Formula  Symmetry  Theory  Mean atomic volume [Å3/atom]
Mg23Ga6P  Fm-3m  ML-r²SCAN  21.1
copper(I) hexafluoroarsenate  P-1  ML-r²SCAN+rVV10  12.2
RuNbSe4  P1  ML-r²SCAN+rVV10  21.6
Pt2Rh5  C2/m  ML-r²SCAN  14.2